Surrogate-model predictions

ML-r2SCAN predicts that migration of the Hf interstitial in 4H-silicon carbide (q=+2) has a migration barrier of 2.28 eV.
surrogate HSE06 predicts that a Zn_{Zr}-Sr_{Zr} pair in monoclinic zirconia has a binding energy (positive if they attract) (Sr_Zr(-2) + Zn_Zr(-2) → Sr_Zr–Zn_Zr(-4)) of -0.39 eV.
surrogate HSE06 gives Sr on Al's site next to Ti on Al's site in wurtzite AlN (P63mc) (remark: shallow levels aren't counted) a transition level above valence band (-1/-2) of 5.5 eV.
ML-estimated HSE06 predicts that As on O's site next to Fe on In's site in bixbyite In2O3 (Ia-3) (remark: shallow levels aren't counted) has a transition level above valence band (+2/0) of 2.08 eV.
estimated HSE06 predicts that a Sb_{Al}-Be_{Al} pair in α-alumina has a binding energy (positive if they attract) (Be_Al(-1) + Sb_Al(0) → Be_Al–Sb_Al(-1)) of 0.42 eV.
ML-HSE06 predicts that F on O's site next to interstitial N in HfZrO4 (Pc) (an ordered alloy) has a binding energy (positive if they attract) (F_O(0) + N_i(-1) → F_O–N_i(-1)) of 0.71 eV.
ML-predicted HSE06 gives Y on Hf's site next to a vacancy of Hf in HfO2 (Pca21) a binding energy (positive if they attract) (between neutral defects) of 0.88 eV.
surrogate HSE06 gives Ag on Ga's site next to C on N's site in wurtzite GaN (P63mc) (remark: shallow levels aren't counted) a transition level above valence band (-1/-2) of 1.76 eV.
ML-estimated HSE06 predicts that S on O's site next to interstitial Cr in rutile GeO2 (P42/mnm) has a binding energy (positive if they attract) (between neutral defects) of 0.39 eV.
ML-HSE06 predicts that a H_{i}-Sc_{Si} pair in α-quartz silica has a binding energy (positive if they attract) (Sc_Si(-1) + H_i(+1) → Sc_Si–H_i(0)) of 1.9 eV.
estimated HSE06 predicts that a pair made of a vanadium interstitial and a substitutional Te impurity in c-silicon has a binding energy (positive if they attract) (between neutral defects) of 0.98 eV.
surrogate HSE06 gives Ba on Si's site next to Mg on Hf's site in HfSiO4 (I41/amd) a binding energy (positive if they attract) (Ba_Si(+1) + Mg_Hf(-2) → Ba_Si–Mg_Hf(-1)) of 2.09 eV.
ML-HSE06 gives a Cr_{i}-C_{O} pair in bromellite (beryllium oxide) (remark: shallow levels aren't counted) a transition level below conduction band (+6/+5) of 9.34 eV.
estimated HSE06 predicts that a V_{As}-Ti_{Ga} pair in zinc blende gallium arsenide has a binding energy (positive if they attract) (Ti_Ga(0) + v_As(-1) → Ti_Ga–v_As(-1)) of 0.76 eV.
ML-predicted HSE06 predicts that a Na_{Ga}-Li_{Ga} pair in monoclinic gallium oxide (remark: shallow levels aren't counted) has a transition level above valence band (-1/-2) of 2.16 eV.